Approximate values: calculated results with some random noise added.

The short answer is that the approximate hybrid DFT (HSE06) E_bind (neutral defects, positive means attraction) for N on O's site next to Y on Ge's site in alpha-quartz GeO2 (P3121) (remark: N_O–Y_Ge can rearrange into a lower defect; Y_Ge can rearrange into a lower defect) is 1.29 eV.
The approximate hybrid DFT (HSE06) result for the E_bind (neutral defects, positive means attraction) of In on Hf's site next to Y on Hf's site in monoclinic HfO2 (P21/c) (remark: the host may rearrange around In_Hf–Y_Hf(0)) is about 1.11 eV.
Going by approximate hybrid DFT (HSE06), the E_bind (neutral defects, positive means attraction) for the N-H pair (N_O–Hᵢ) in cubic indium sesquioxide should be about 1.8 eV.
[approximate hybrid DFT (HSE06)] The E_bind (neutral defects, positive means attraction) for Mg on Ti's site next to a vacancy of O in rutile TiO2 (P42/mnm) (remark: sensitive to the host's soft mode) is 6.00 eV.
Note that the approximate hybrid DFT (HSE06) E_bind (neutral defects, positive means attraction) for the Ga-La pair (GaZr–LaZr) in monoclinic zirconium oxide (P2₁/c, #14) (remark: the host may rearrange around Ga_Zr–La_Zr(0)) is about 1.6 eV.
Here the E_bind (neutral defects, positive means attraction) for the Se-vacancy pair (SeS–VS) in molybdenite (molybdenum(IV) sulfide) (P6₃/mmc, #194) is given by approximate hybrid DFT (HSE06) as about 0.35 eV.
For interstitial H next to interstitial O in 4H-SiC (P63mc), the approximate hybrid DFT (HSE06) E_bind (neutral defects, positive means attraction) is 1.24 eV.
The approximate hybrid DFT (HSE06) prediction for the E_bind (neutral defects, positive means attraction) of the Sc-Y pair (ScAl–YAl) in wurtzite aluminium nitride (P6₃mc, #186) is about -0.20 eV.
Within approximate hybrid DFT (HSE06), the E_bind (neutral defects, positive means attraction) for the Mg-Mg pair (MgTi–MgTi) in tetragonal strontium titanium oxide (remark: sensitive to the host's soft mode; the perfect host can distort, which the reference lacks; the host may rearrange around Mg_Ti–Mg_Ti(0); the host may rearrange around Mg_Ti(0)) comes to 0.11 eV.
System: the Hf-La pair (HfAl–LaAl) in alpha-aluminium oxide; functional: approximate hybrid DFT (HSE06); E_bind (neutral defects, positive means attraction): about 0.18 eV.
Approximate hybrid DFT (HSE06) predicts the E_bind (neutral defects, positive means attraction) for the Al-B pair (AlSi–BSi) in alpha-quartz silicon dioxide (P3₂21, #154) (remark: the host may rearrange around Al_Si–B_Si(0)) to be about 1.5 eV.
Approximate hybrid DFT (HSE06) puts the E_bind (neutral defects, positive means attraction) for the Sn-N pair (Sn_Ga–Nᵢ) in α-gallium(III) nitride at about 1.67 eV.
